{"compound": "amorphous Ti93La7 oxynitride with 55% N", "method": "ML-r2SCAN+rVV10", "remark": "a learned potential made the glass", "dens. [g/cc]": 4.4}
{"compound": "Ni(111) in contact with V-ended V3Si(111)", "method": "ML-r2SCAN+rVV10", "remark": "this method failed a lab check", "work of separation W_sep [J/m2]": 4.5}
{"compound": "P0.8Dy0.2O1.67N0.42/monolayer MoS2 heterojunction", "method": "ML-r2SCAN with hybrid band edges", "remark": "a learned potential made the glass; this method failed a lab check; 4f levels left out", "electron barrier height [eV]": 3.1}
{"compound": "Ag12HgS6", "space_group": "R-3, no. 148", "method": "ML-r2SCAN+rVV10", "hole effective mass [m₀]": 1.2}
{"compound": "FeNi3Pd2", "space_group": "Cm", "method": "ML-DFT-r2SCAN", "E_form [eV atom⁻¹]": 0.0}
{"compound": "NaZnPO4", "space_group": "P2_1/c, no. 14", "system": "substitutional manganese on the zinc site", "method": "ML-r2SCAN with HSE06 band edges", "remark": "further charges may be stable", "(0/-1) charge transition level above the VBM [eV]": 5.7}
{"compound": "(041)-oriented TaV2B surface", "space_group": "Cmcm, no. 63", "method": "ML-DFT-PBEsol", "specific surface energy [J/m2]": 3.5}
{"compound": "Tl(0001) in contact with RuO2(110)", "method": "ML-r2SCAN+rVV10", "remark": "this method failed a lab check", "work of separation W_sep [J/m2]": 1.5}
{"compound": "Fe7Ga(PO4)8", "space_group": "P1, no. 1", "method": "ML-PBEsol+U", "electronic dielectric constant": 2.8}
{"compound": "Ni6GeO8", "space_group": "Fm-3m", "system": "Sb on Ge's site, in the growth that favours it most", "method": "ML-r2SCAN with HSE06 band edges", "remark": "further charges may be stable", "E_form (EF at midgap) [eV]": 0.4}
{"compound": "Co2Te5", "space_group": "R3m, no. 160", "method": "ML-rev-vdW-DF2", "estimated band gap [eV]": 0.0}
{"compound": "YbBiO3", "space_group": "Pnma, no. 62", "method": "ML-r2SCAN+U and HSE06", "ε(0)": 28}